Note: every value here is a machine-learned estimate of the named method's result; none was calculated or measured. Some random noise has been added.

Checked the ML-predicted HSE association energy for neutral pair from neutral constituents (isolated defects minus complex) for the hafnium-molybdenum pair (Hf_Ge–Mo_i) in diamond-cubic Ge (Fd-3m) and got 1.8 eV.
System: the complex formed by sodium on the germanium site and sodium on the silicon site (Na_Ge–Na_Si) in zinc-blende Si₀.₅Ge₀.₅ (F-43m, an ordered alloy); functional: ML-predicted HSE; Eb (neutral defects, positive if bound): 2.4 eV.
For the binding energy (neutral pair from neutral constituents, positive = bound) for an Ag interstitial paired with an Au interstitial in Ge, the ML-predicted HSE value is 1.40 eV.
In ML-predicted HSE, the binding energy (positive if they attract) (between neutral defects) associated with a pair made of a Pd-for-Ge substitution and the Hf interstitial in zinc-blende SiGe (chemically ordered alloy) is 1.78 eV.
[ML-predicted HSE] The E$_{b}$ (positive means attraction) for neutral defects for interstitial Au next to interstitial Zr in diamond-cubic Ge (Fd-3m) is 1.4 eV.
Turning to a cluster of four In substituted next to a vacancy in diamond cubic Si (Fd3̄m, cubic) with Ta at an interstitial site attached, the ML-predicted HSE interstitial binding energy (relative to the existing neutral cluster and a distant neutral interstitial, positive if bound) amounts to 1.2 eV.
According to ML-predicted HSE, the binding energy (positive if they attract) (between neutral defects) for a pair made of W on a lattice site and a Li interstitial in diamond cubic Si (Fd-3m) equals 1.5 eV.
The ML-predicted HSE data give the binding energy E_b (energy cost of separating the pair) for neutral defects for a Zr–Re defect pair (Zr_Si–Re_Si) in zinc-blende SiGe (atomically ordered alloy) as about 0.8 eV.
